None of the values below was calculated or measured; each is a machine-learned estimate of what the named method would yield. Some random noise has been added.

The ML-predicted r2SCAN value of the segregation energy (dopant energy at the best interface site minus that inside the semiconductor) for one Li atom in an interstitial position at the plane of contact between amorphous SiO2 and Si(001) (remark: an idealized interface; a learned potential made the glass) is -1.50 eV.
Evaluating the interface segregation energy for Sn occupying one Si site in the interfacial region of LaZn4/Si(001) (remark: an idealized interface) with ML-predicted r2SCAN gives -0.6 eV.
We consider P on a host lattice site at the interface that Si(111) forms with Zr2Si (remark: an idealized interface), for which the ML-predicted r2SCAN interface segregation energy (lowest-energy interface site minus semiconductor bulk site) is -0.86 eV.
Entry for the Se_Si substitutional defect at the interface that Si(001) forms with PtGe (MnP type) (remark: an idealized interface): ML-predicted r2SCAN interfacial segregation energy (energy at the preferred interface site, taking the semiconductor interior as zero) = -1.4 eV.
The ML-predicted r2SCAN prediction for the segregation energy (negative when the best interface site is more stable than a site inside the semiconductor) of Ge at a site normally held by Si at the interface between ErBi and Si(111) (remark: an idealized interface) is about 0.1 eV.
Within the ML-predicted r2SCAN approximation, the interfacial dopant segregation energy for the Te-on-Si substitution at the junction of Mg and Si(111) (remark: an idealized interface) takes the value about -1.82 eV.
In ML-predicted r2SCAN, the best-site segregation energy (interface minus semiconductor interior) associated with Mg on the Ge sublattice at the interface that Ge(111) forms with Pd2Ge (remark: an idealized interface) is -1.66 eV.
In ML-predicted r2SCAN, the energy of segregation (dopant at the optimal interface site minus dopant in the semiconductor) associated with the Ge-on-Si substitution at the interface of Si(110) with an overlayer of Er (hcp) (remark: an idealized interface) is -0.1 eV.
For an extra Pd atom between lattice sites where V3Sn meets Si(111) (remark: an idealized interface), the dopant segregation energy (positive if the dopant prefers the semiconductor interior to every interface site) expected from ML-predicted r2SCAN is about -2.0 eV.
We report the ML-predicted r2SCAN interfacial dopant segregation energy for Te occupying one Si site at the boundary between Si(001) and a film of Hf2Pd (remark: an idealized interface) as -2.06 eV.
Here the interface segregation energy (referenced to the dopant inside the semiconductor, negative if the best interface site attracts it) for Te at a site normally held by Si at the plane of contact between amorphous SnO2 and Si(001) (remark: an idealized interface; a learned potential made the glass) is given by ML-predicted r2SCAN as -1.53 eV.
In ML-predicted r2SCAN, the segregation energy (negative when the best interface site is more stable than a site inside the semiconductor) associated with a single Zn atom replacing Ge at an interface site in the TaPd2 (relaxed from COD 1523675)/Ge(110) stack (remark: an idealized interface) is -1.21 eV.
With the ML-predicted r2SCAN functional, the minimum segregation energy (interface minus semiconductor interior, at the most favourable site) for Sb occupying one Si site placed at the La5Si3-on-Si(001) interface (remark: an idealized interface) works out to -1.3 eV.
This section concerns a single vanadium interstitial at the junction of Ca2N (relaxed from COD 2200084) and Si(111) (remark: an idealized interface), whose energy of segregation (dopant at the optimal interface site minus dopant in the semiconductor) in ML-predicted r2SCAN is -1.6 eV.
The short answer is that the ML-predicted r2SCAN segregation energy (minimum dopant energy over interface sites minus its energy within the semiconductor) for one H atom in an interstitial position at the junction of NbPt2 and Si(111) (remark: an idealized interface) is -0.62 eV.
Based on ML-predicted r2SCAN, the segregation energy (dopant energy at the best interface site minus that inside the semiconductor) for interstitial Ti at the Si(001) face beneath a layer of amorphous Sn0.6Zn0.4O1.6 (remark: an idealized interface; a learned potential made the glass) is estimated at about -2.2 eV.
